These calculated values have been blurred a little, so none is exact

Task: estimate the approximate HSE result for a complex of a carbon dopant on a nitrogen site and a boron dopant on a silicon site in β-silicon nitride.
Answer: Eb (positive means attraction) for neutral defects 1.21 eV

Q: What does approximate HSE give for a complex of a zinc dopant on an indium site and a tin dopant on an indium site in c-indium oxide?
A: The Eb (positive means attraction) for neutral defects is 2.2 eV.

Task: estimate the approximate HSE result for a complex of magnesium at a substitutional site and boron at a substitutional site in carbon (Fd-3m, cubic).
Answer: Eb (positive means attraction) for (B_C–Mg_C)⁺¹ from B_C⁻¹ + Mg_C⁺¹ + h⁺ 3.17 eV

Q: What does approximate HSE give for N on Ge's site next to N on Ge's site in diamond-cubic Ge (Fd-3m)?
A: The Eb (positive means attraction) for neutral defects is 1.32 eV.

Q: What does approximate HSE give for a complex of the carbon self-interstitial and a scandium dopant on a silicon site in 4H-silicon carbide?
A: The Eb (positive means attraction) for neutral defects is 1.99 eV.

Task: estimate the approximate HSE result for Fe on Ga's site next to interstitial H in wurtzite GaN (P63mc).
Answer: Eb (positive means attraction) for (Fe_Ga–H_i)⁺¹ from Fe_Ga⁰ + H_i⁺¹ 0.33 eV

Q: What does approximate HSE give for a complex of an interstitial hydrogen atom and an yttrium dopant on a zirconium site in HZO (Pc, monoclinic) (ordered alloy phase)?
A: The Eb (positive means attraction) for neutral defects is 4.12 eV.

Q: What does approximate HSE give for a complex of a gallium dopant on a silicon site and a carbon dopant on a silicon site in alpha-quartz silica?
A: The Eb (positive means attraction) for Fermi level in the middle of the gap is 0.64 eV.